Machine-learning estimates, not calculations

compound & space group & case & method & remark & result \\
\hline
rutile (TiO$_2$) & - & Hf incorporated on the Ti sublattice complexed with a F interstitial defect ($\mathrm{Hf_{Ti}}$–$\mathrm{F_{i}}$) & surrogate DFT-HSE06 & - & complex binding energy ($\mathrm{Hf_{Ti}}^{0}$ + $\mathrm{F_{i}}^{0}$ -> ($\mathrm{Hf_{Ti}}$-$\mathrm{F_{i}}$)$^{0}$, positive = bound) 0.03 eV \\
molybdenite (MoS$_2$) & P6$_3$/mmc & As incorporated on the S sublattice complexed with N incorporated on the S sublattice (AsS–NS) & ML-estimated DFT-HSE06 & shallow levels aren't counted & transition level ε(-/2-) measured from the VBM 0.72 eV \\